Approximate values from a learned model for possibly hypothetical materials (not calculations)

## amorphous Ti69Hf20Mo11 oxide
ML-r²SCAN results
remark: a learned potential made the glass
static k value: 26.1

## amorphous Si52Zr29Al19 oxynitride with 62% N
ML-r²SCAN results
remark: a learned potential made the glass
static k value: 13.3

## melt-quenched amorphous 57Al2O3-43Y2O3 (mol%)
ML-r²SCAN results
remark: a learned potential made the glass
static k value: 12.9

## melt-quenched amorphous As31In21Se48
ML-r²SCAN results
remark: a learned potential made the glass
static k value: 16.8